Predictions of a model fitted to DFT for real and hypothetical materials (not first-principles results)

compound  space group  case  theory  remark  result
Al0.125Ga0.875As0.125P0.875/In0.1875Al0.8125As0.4375P0.5625 interface on a (001) GaAs substrate  -  -  ML-HSE06 + SOC  this method failed a lab check  hole barrier from the first layer into the second 0.37 eV
Pd8SSb2  No. 12  -  ML-r2SCAN meta-GGA  without LO-TO splitting  highest zone-center phonon 270 cm⁻¹
FeO2SeY  No. 36  -  ML-r2SCAN meta-GGA  -  electron effective mass 12.3 electron masses
Hg0.4375Zn0.5625Te/CdSe0.8125Te0.1875 interface on a (001) MgSe0.375Te0.625 substrate  -  -  ML-HSE06 + SOC  this method failed a lab check  hole barrier from the first layer into the second 0.69 eV
N2NpSr  No. 8  (110)-oriented surface  ML-r2SCAN meta-GGA  -  adsorption energy of H by r2SCAN -0.78 eV
Br26CoK2Mo4Tl2  No. 119  (001)-oriented surface, from the bulk band edges  ML-r²SCAN+U+rVV10  -  ionization energy 6.77 eV
amorphous SiO2/HfO2 stack with an oxide layer whose cations are 75% cerium and 25% promethium  -  -  ML-r2SCAN meta-GGA  a learned potential made the glass; this method failed a lab check; the HfO2 is largely crystalline  threshold shift -0.488 V
Ge6Rh7Th4  No. 229  -  ML-r2SCAN meta-GGA  -  phonon-limited resistivity at 300 K 66 μΩ cm